Task: estimate the ML-r2SCAN result for amorphous Si95Hf5 oxynitride with 20% N (remark: a learned potential made the glass).
Answer: ε_s 5.07